Compound & Symmetry & Case & Theory & Remark & Result \\
\hline
VPd₂/AlGaSb₂ (001) Schottky contact & - & - & ML-r2SCAN with HSE06 band edges & this method failed a lab check & electron barrier 0.54 eV \\
NbV₂Sb & Ama2 & (131) slab & ML-r2SCAN & - & surface energy 2.07 J/m2 \\